Machine-learning estimates, not calculations

bixbyite Y2O3, Ca_Y substitution paired with Se on the O site by ML-HSE06 (remark: shallow levels aren't counted) => transition level above valence band (+4/+3) 0.11 eV
zinc-blende GaAs (F-43m), C on As's site next to interstitial vanadium (V, which isn't a vacancy) by estimated HSE (remark: shallow levels aren't counted) => charge-state transition level (+1/0) referenced to the VBM 0.76 eV
α-Al2O3, Ga on O's site next to Sn on Al's site by ML-HSE06 (remark: shallow levels aren't counted) => energy of the 0/-1 transition above the valence band top 5.47 eV
α-quartz SiO2 (P3221), Nb on Si's site next to interstitial H by estimated HSE06 (remark: shallow levels aren't counted) => ε(+1/0) − E_V 3.51 eV
HfO2 (Pca21), one Li atom in place of a host Hf atom directly beside Nb substituting for Hf by ML-estimated HSE06 (remark: shallow levels aren't counted) => (-3/-4) level measured from the valence band maximum 5.08 eV
rutile GeO2 (P42/mnm), As on O's site next to In on Ge's site by ML-predicted HSE06 (remark: shallow levels aren't counted) => thermodynamic charge transition level (+4/+2) from the valence band 1.23 eV
fluorite CeO2, Cl atom occupying an O site next to an O vacancy by ML-estimated HSE06 (remark: shallow levels aren't counted) => +5/+3 charge-state transition energy above the VBM 0.37 eV
HfZrO4 (Pc), Ge on the Zr site paired with W in place of one Zr atom, an ordered alloy by ML-HSE06 (remark: shallow levels aren't counted) => 0/-2 level relative to the VBM 4.18 eV
hexagonal La2O3, extra, interstitial Cr atom beside C substituting for La by surrogate HSE06 (remark: shallow levels aren't counted) => transition level above valence band (+2/+1) 3.22 eV
beta-Ga2O3 (C2/m), complex of Al at a site normally held by Ga and the Se_O substitutional defect at nearest-neighbour separation by ML-predicted HSE06 (remark: shallow levels aren't counted) => ε(+2/0) above the valence band maximum 1.47 eV
4H-SiC, Ga occupying one C site as a nearest neighbour of Be on the Si sublattice by ML-estimated HSE06 (remark: shallow levels aren't counted) => position of the -1/-2 level above the VBM 2.09 eV
β-Si3N4, Si atom occupying a N site paired with a Fe atom at an interstitial site by estimated HSE06 (remark: shallow levels aren't counted) => thermodynamic +3/+2 level above the valence band 0.39 eV
alpha-GaN, Lu on Ga's site next to a vacancy of Ga by ML-estimated HSE06 (remark: shallow levels aren't counted) => transition level above valence band (-2/-3) 2.21 eV
orthorhombic Si2N2O, C_N-Y_Si pair by surrogate HSE06 (remark: shallow levels aren't counted) => ε(0/-1) − E_V 1.97 eV
germanium, one Cl atom in place of a host Ge atom in the first coordination shell of one Sb atom in place of a host Ge atom by ML-estimated HSE06 (remark: shallow levels aren't counted) => transition level for +1/0 relative to the VBM 0.46 eV
rutile TiO2 (P42/mnm), Re on Ti's site next to interstitial C by ML-predicted HSE06 (remark: shallow levels aren't counted) => -1/-2 level relative to the VBM 3.29 eV
monoclinic ZrO2 (P21/c), single P atom replacing O in the first coordination shell of the Ge-on-Zr substitution by ML-predicted HSE06 (remark: shallow levels aren't counted) => position of the -1/-3 level above the VBM 4.42 eV
CaF2 (Fm-3m), 1NN complex of Zn substituting for Ca with interstitial Co by ML-predicted HSE06 (remark: shallow levels aren't counted) => (0/-1) level measured from the valence band maximum 7.64 eV
wurtzite AlN, complex of a single B atom replacing Al and the O_i defect at nearest-neighbour separation by surrogate HSE06 (remark: shallow levels aren't counted) => 0/-2 level, VBM-referenced 3.42 eV
bulk hexagonal BN, substitutional F on the N site paired with substitutional Ti on the B site at nearest-neighbour distance by surrogate HSE06 (remark: shallow levels aren't counted) => -1/-2 charge-state transition energy above the VBM 5.23 eV
HfSiO4 (I41/amd), nearest-neighbour configuration of the Na interstitial and the Se-on-O substitution by ML-predicted HSE06 (remark: shallow levels aren't counted) => (+3/+2) level measured from the valence band maximum 1.01 eV
zinc-blende AlAs, Fe at a site normally held by Al immediately neighbouring substitutional Al on the As site by ML-predicted HSE06 (remark: shallow levels aren't counted) => thermodynamic charge transition level (+1/0) from the valence band 0.65 eV
C (Fd-3m), complex of N at a C site and Te replacing a C atom by surrogate HSE06 (remark: shallow levels aren't counted) => 0/-1 thermodynamic level (from VBM) 4.31 eV
InGaZnO4 (P2/m), Al on Zn's site next to O on Zn's site, an ordered alloy by surrogate HSE06 (remark: shallow levels aren't counted) => transition level for +1/0 relative to the VBM 2.42 eV
wurtzite ZnO, vacancy of O next to interstitial Cl by ML-predicted HSE06 (remark: shallow levels aren't counted) => transition level above valence band (+3/+1) 0.9 eV